- monoclinic NbCrHfS4 [P2_1/m]: ML-r2SCAN meta-GGA plasma frequency 1.88 eV
- tetragonal LiZnInP2 [P-4m2]: ML-DD-r2SCANH with spin-orbit coupling predicted band gap 1.60 eV
- ScBiO3 [Pnma], (010) surface, from the bulk band edges: ML-HSE06 hybrid DFT ionization energy 5.39 eV
- PtGe2S2 [R-3], (2-1-13) surface: ML-RPBE adsorption energy of H by RPBE -0.18 eV
- tetragonal Cu2ZnGeTe4 [I-4], Mn_Cu center, in the growth that favours it most: ML-r2SCAN+rVV10 with HSE06 band edges (remark: further charges may be stable) formation energy with Fermi level in mid gap 0.43 eV
- monoclinic Y7Sc2MnN10 [P2_1/m]: ML-HSE06 hybrid DFT predicted band gap 0.94 eV
- orthorhombic ORhSi [Pnma]: ML-r2SCAN meta-GGA (remark: without LO-TO splitting) highest zone-center phonon frequency 796 cm-1
- MgZn9Co2 [P4/mmm]: ML-r2SCAN meta-GGA bulk modulus 100 GPa
- orthorhombic Cs2Hg2TeSe2 [Amm2]: ML-r2SCAN+rVV10 bulk modulus 16.2 GPa
- tetragonal ordered Ga0.5Al0.5P [I-42d], P_Ga center: ML-HSE06 hybrid DFT (remark: further charges may be stable) transition level above valence band (0/-1) 2.12 eV
- Al2GeO4F2 [Pnma], C on O's site: ML-r2SCAN with HSE06 band edges (remark: further charges may be stable) transition level above valence band (0/-1) 4.14 eV
- Y(0001) on top of rhombohedral perovskite-type LaAlO3(11−20): ML-r2SCAN+rVV10 with HSE06 band edges electron barrier 0.86 eV
- NiGa on top of Ga2AsP(110): ML-r2SCAN meta-GGA interface energy 0.99 J/m²
- Zn15SnS16 [P3m1]: ML-r2SCAN meta-GGA electronic permittivity by r2SCAN 5.91
- Ru4TlSb9Te3 [R3]: ML-r2SCAN meta-GGA formation energy -0.25 eV/atom
- In0.375Ga0.625As0.4375Sb0.5625/In0.1875Al0.3125Ga0.5Sb heterojunction on a (001) GaSb substrate: ML-HSE06 + SOC (remark: this method failed a lab check) electron barrier from the first layer into the second 0.75 eV
- Imm2 SrSi6N8(100) on P-4m2 CdZnTe2(100) [zincblende (110)]: ML-r2SCAN+rVV10 (remark: this method failed a lab check) work of separation 0.94 J/m²
- Ir(001) on top of Co2Si-type Ni2Si(100): ML-r2SCAN+rVV10 (remark: this method failed a lab check) work of separation 4.70 J/m²
- tetragonal Zn2Be11S12(114) surface [I-4m2]: ML-r2SCAN+rVV10 surface energy 0.85 J/m2
- VB2(10-11)/Ag2SiS3(001) interface: ML-r2SCAN+rVV10 with HSE06 band edges (remark: this method failed a lab check) electron barrier 1.05 eV
- Cr(110) on top of ilmenite-type ZnTiO3(0001): ML-r2SCAN+rVV10 with HSE06 band edges electron barrier 1.04 eV
- GaPSb (Sb fraction 0.5625)/AlSb heterojunction on a (110) InP substrate: ML-HSE06 + SOC (remark: this method failed a lab check) hole barrier from the first layer into the second -0.10 eV
- CoPb gate on a-Al2O3: ML-r2SCAN meta-GGA (remark: a learned potential made the glass; this method failed a lab check) effective work function 4.16 eV
- amorphous Er0.7Hf0.3O1.65 on monolayer MoS2: ML-r2SCAN with hybrid band edges (remark: a learned potential made the glass; this method failed a lab check; 4f levels left out) electron barrier 3.26 eV